Rough figures, taken from calculations and perturbed at random.

Density functional theory with approximate HSE06 + SOC puts the electron barrier height shift for the Al-doped a-Ti₀.₃₃(Si,Ge)0.67/Si₀.₅Ge₀.₅ contact (sample 3, dopant on Ge site 3 in plane 1, next to 2 Ti, 1 Ge and 2 Si) at about 0.33 eV.
Next is Sb for Si in plane 4 (site 3, with 4 Si as neighbours) at a contact of amorphous Ti0.50Si0.50 on Si, sample 7, where approximate r2SCAN (VASP, relaxed, k points: 4, spin orbit: False) puts the electron barrier height shift at -0.5 eV.
The approximate HSE06 + SOC prediction for the electron barrier height shift of sample 2 of the contact of amorphous Mo₀.₃₃Si₀.₆₇ on silicon with Si replaced by Sn at plane 3, site 1 (4 Si neighbours) is about 0.00 eV.
For reference, the approximate r2SCAN (VASP, unrelaxed, k points: 2) electron barrier height shift for phosphorus incorporated interstitially in an amorphous Ti₀.₅₀(Si,Ge)0.50 film contacting Si₀.₅Ge₀.₅ (site 1 of sample 14, with 1 titanium, 2 germanium and 4 silicon neighbors) is 0.14 eV.
According to approximate r2SCAN (VASP, relaxed), the electron barrier height shift for the B dopant occupying Si site 2 in plane 2 of an amorphous Zr₀.₅₀Si₀.₅₀ contact to Si (1 Zr and 4 Si nearest neighbors, sample 2) equals 0.4 eV.
[approximate r2SCAN (VASP, relaxed, k points: 4)] The electron barrier height shift for an amorphous Ti₀.₅₀Ge₀.₅₀ contact on Ge (sample 2) with S in place of the Ge atom at site 7 in the film (adjacent to 4 Ti and 1 Ge) is -0.1 eV.
The short answer is that the approximate HSE06 (VASP, unrelaxed) electron barrier height shift for Al for Si in plane 4 (site 1, with 1 Ge and 3 Si as neighbours) at a contact of amorphous Ti0.50(Si,Ge)0.50 on Si0.5Ge0.5, sample 3 is 0.74 eV.
